ML-DFT (r2SCAN) predicts that the iridium monosilicide/aluminum phosphide (110) contact has an interfacial energy γ of 1.36 J m⁻².